Ca3Bi2O6 (calcium bismuth oxide) [R-3m] by ML-r2SCAN+rVV10 => G-modulus 27.3 GPa
TlIO4 [I41/a], O migration by the vacancy mechanism, charge: -2, path: the easiest by ML-HSE06 on a learned potential's paths => diffusion energy barrier 0.57 eV
junction between Ag0.5Na0.5NbO3 and Na0.5K0.5NbO3, strained to BaTiO3 (001) by an ML model of a dielectric-dependent hybrid + spin-orbit coupling (remark: this method failed a lab check) => band offset CBM(K0.5Na0.5NbO3) − CBM(Na0.5Ag0.5NbO3) -0.09 eV
AgCu2Se3 (silver copper selenide) [Cc], (010)-oriented surface by ML-DFT-PBEsol => surface formation energy 0.41 J m⁻²
a-Ge-Al-O-N (cation ratio Ge:Al = 57:43, N/(N+O) = 0.08) by ML-r2SCAN with HSE06's shift (remark: a learned potential made the glass; this method failed a lab check) => predicted Tauc bandgap Eg 4.26 eV
TaP(001) contact to Si2CN4(100) by ML-r2SCAN+rVV10 with HSE06 band edges (remark: this method failed a lab check) => n-type Schottky barrier height 2.91 eV
Mg30CrVO32 [P4/mmm] by ML-HSE06, on the structure from r2SCAN+U => electronic contribution to the relative permittivity at the HSE06 level 3.04
bilayer CaPS3 by ML-r2SCAN+rVV10 (remark: this method failed a lab check) => interfacial work of separation 0.203 J m⁻²
Ge2BP [I-42d], (001) surface by ML-DFT (r2SCAN) => surface formation energy 1.40 J m⁻²
Cu2SnS3(010)/HfSe3(001) stack by ML-r2SCAN+rVV10 with HSE06 band edges => band offset VBM(Cu2SnS3) − VBM(HfSe3) 0.11 eV
CsTbO2 (cesium terbium oxide) [P63/mmc] by ML-HSE06, on the structure from r2SCAN+U => electronic dielectric constant 3.68
CaBa2O3 [R-3m], Ba migration by the vacancy mechanism, charge: 2, path: the easiest by ML-HSE06 on a learned potential's paths => diffusion energy barrier 1.10 eV
Ti3SiC2 contact to β-Ga2O3(001) by ML-r2SCAN with HSE06 band edges (remark: this method failed a lab check) => n-type Schottky barrier height -0.13 eV
ZrTiO (zirconium titanium oxide) [Imma] by ML-DFT (r2SCAN) => plasma frequency 2.98 eV
HfMoTeSe3 [P-3m1], (0001) surface by an ML model of the study of adsorption in HSE06+D4 (starting from r2SCAN's structures) => ΔE_H* (HSE06+D4) 0.78 eV
Cs2ZrSc2Ti4O14 [Pm] by ML-r2SCANh => electronic dielectric constant 3.87